ML estimates for known or invented materials:

* Sr₃Ca₄Te₉Pb₂ in R3̄m: ML-HSE clamped-ion dielectric permittivity ε(∞) 7.19
* PrAl₂O₄I in P1̄: ML-r²SCAN clamped-ion dielectric permittivity ε(∞) 3.89
* SrGeN₂ in Pna2₁: ML-r²SCAN clamped-ion dielectric permittivity ε(∞) 5.03
* NaNbO3 in Pm-3m: ML-r²SCAN clamped-ion dielectric permittivity ε(∞) 5.43
* beryllium hydroxide (Be(OH)₂) in Pnma: ML-HSE clamped-ion dielectric permittivity ε(∞) 2.37
* Tl₂CuAsO₄ in P2₁/c: ML-r²SCAN optical dielectric constant calculated with r2SCAN 4.73
* CaBiVO₅ in P2₁: ML-r²SCANh clamped-ion dielectric permittivity ε(∞) 3.89
* Ba₆Y₂Fe₂Rh₁₀O₂₇ in Cm: ML-r²SCAN+U and PBEsol+U clamped-ion dielectric permittivity ε(∞) 7.29
* Ag₂Ti₄O₉ in C222: ML-r²SCAN and HSE06 clamped-ion dielectric permittivity ε(∞) 4.70
* Ca3MgSe4 in Cmmm: ML-r²SCAN optical dielectric constant calculated with r2SCAN 5.29
* MgTeF₆ in R3̄: ML-HSE clamped-ion dielectric permittivity ε(∞) 2.35
* PdGe₄S₄Se in P3m1: ML-r²SCANh clamped-ion dielectric permittivity ε(∞) 11.0
* MgMn₂V₄Te₈ in P2₁/c: ML-r²SCAN and r²SCAN+rVV10 clamped-ion dielectric permittivity ε(∞) 12.3
* CoInTiSe₃ in P2₁/m: ML-r²SCAN+U and HSE06 clamped-ion dielectric permittivity ε(∞) 12.2
* Ba₄NaAgP₄ in Cc: ML-r²SCAN and r²SCAN+rVV10 clamped-ion dielectric permittivity ε(∞) 9.4
* Ba₄SeO₃ in C2/m: ML-r²SCAN and r²SCAN+rVV10 clamped-ion dielectric permittivity ε(∞) 4.34
* CaTi₂O₅ in P3̄m1: ML-r²SCAN optical dielectric constant calculated with r2SCAN 4.52
* AlH₂Cl₃ in Cmcm: ML-r²SCAN and r²SCAN+rVV10 clamped-ion dielectric permittivity ε(∞) 2.60
* SrLiScSe2S in Cmcm: ML-HSE clamped-ion dielectric permittivity ε(∞) 5.84
* Li₂CaO₂ in C2/m: ML-r²SCAN and HSE06 clamped-ion dielectric permittivity ε(∞) 2.96
* La₂PrSm₂YO₉ in Cm: ML-r²SCAN optical dielectric constant calculated with r2SCAN 4.19
* BaAc₂MnS₅ in I4/mcm: ML-r²SCAN optical dielectric constant calculated with r2SCAN 5.99
* BeGa₄P₈Se₅ in C2/c: ML-r²SCAN clamped-ion dielectric permittivity ε(∞) 8.0
* cobalt dioxide (CoO₂) in Pnna: ML-HSE clamped-ion dielectric permittivity ε(∞) 9.7
* BaV₂Bi₄S₄O₁₂ in P3̄1m: ML-r²SCAN optical dielectric constant calculated with r2SCAN 5.74
* Ca₆ThO₈ in Fm3̄m: ML-r²SCAN and PBEsol clamped-ion dielectric permittivity ε(∞) 3.62
* TePdSeS₃ in Pmna: ML-r²SCAN clamped-ion dielectric permittivity ε(∞) 9.5
* nickel(II) hexafluoroantimonate (NiSb₂F₁₂) in C2: ML-HSE clamped-ion dielectric permittivity ε(∞) 2.16
* Cr₂ThO₈ in Pmn2₁: ML-r²SCAN clamped-ion dielectric permittivity ε(∞) 3.68
* W11MoO36 in P1: ML-r²SCAN optical dielectric constant calculated with r2SCAN 5.40
* BaCuAs in P213: ML-r²SCAN optical dielectric constant calculated with r2SCAN 13.8
* RbNaZnO₂ in C2/c: ML-HSE clamped-ion dielectric permittivity ε(∞) 3.00